Estimates for ideal, clean interfaces

We ran ML-predicted r2SCAN+rVV10 on the antifluorite Ir2P (100)/cubic RbF (100) interface (remark: this method failed a lab check: work of separation) and found that its interfacial work of separation is 0.53 J/m². We ran ML-predicted r2SCAN+rVV10 on the B2 ErMg (111)/cubic InSb (111)A interface (remark: this method failed a lab check: work of separation) and found that its interfacial work of separation is 2.26 J/m². When the cubic LuPd (111)/cubic YB6 (110) interface is calculated with ML-predicted r2SCAN+rVV10, the interfacial work of separation is 3.63 J/m². We ran ML-predicted r2SCAN+rVV10 on Fm-3m Ag(111) on P63/mmc WS2(0001) (remark: this method failed a lab check: work of separation) and found that its interfacial work of separation is 0.66 J/m². When the hexagonal Zr (10-10)/C15 PrMg2 (100) interface is calculated with ML-predicted r2SCAN+rVV10, the interfacial work of separation is 2.35 J/m². We ran ML-predicted r2SCAN+rVV10 on the cubic NiAl (110)/tetragonal Rb2HgO2 (001) interface (remark: this method failed a lab check: work of separation) and found that its interfacial work of separation is 0.4 J/m². We ran ML-predicted r2SCAN+rVV10 on P42/mnm TaO2(100) on I4/mcm TiSb2(112) and found that its interfacial work of separation is 1.44 J/m². We ran ML-predicted r2SCAN+rVV10 on the tetragonal MnO2 (101)/orthorhombic CsO (010) interface and found that its interfacial work of separation is 1.05 J/m². When the monoclinic Ni3Sn4 (100)/fluorite-type HgF2 (110) interface is calculated with ML-predicted r2SCAN+rVV10 (remark: this method failed a lab check: work of separation), the interfacial work of separation is 2.29 J/m². When the B2 TbMg (100)/chalcopyrite MgGeP2 (001) interface is calculated with ML-predicted r2SCAN+rVV10 (remark: this method failed a lab check: work of separation), the interfacial work of separation is 2.89 J/m². When the La (001)/WC-terminated W2C (110) interface is calculated with ML-predicted r2SCAN+rVV10 (remark: this method has passed no lab check, and failed one on pairs that react), the interfacial work of separation is 3.28 J/m². When the hexagonal NiSb (10-11)/rhombohedral PdCoO2 (01-12) interface is calculated with ML-predicted r2SCAN+rVV10, the interfacial work of separation is 1.95 J/m².